Estimates, from a fitted model

ML-estimated band gap [eV]:
RbInTe2 1.9
GaP0.95As0.05 2.2
Mn3SbInO6 2.6
LaLuAl4O9 6.6
CuIn0.62Al0.38S2 2.0
CeB66 1.0
As2BiKSe6 1.2
RbVB9 1.0
ordered S0.5Se1.5Mo 1.7
Na0.2Cs2.8N 0.9
GaTe2ClO8 3.9
BaCu(IO3)4 2.4
Bi3Tm0.15B0.85TeO9 2.8
Li4PbI6 3.0
CuH2 2.9
cubic Ta4AlS8 (F-43m) 0.33
V0.05ZnCuP1.95O7 3.1
LiGdI4 3.8
Cu3Ho0.02Te3Y0.98 0.32
MnBi4S0.07Se6.93 0.37
Co0.1Mn1.9SnO4 2.9
Tl2In4P4O15 3.8
Ge0.65Sn0.35O2 4.1
EuZnGeSe4 2.2
LiTi1.56Ge0.44O4 3.1
LiCu3Ti0.9Zr0.1S4 2.2
IrNdS3 1.2
K2P2PbS7 2.4
Sb2Se0.21S2.79 1.6
Sn0.51Si0.5In0.01Al0.01Te 0.74
Te0.2Sn0.8S 1.0
SrScS3Ag 2.3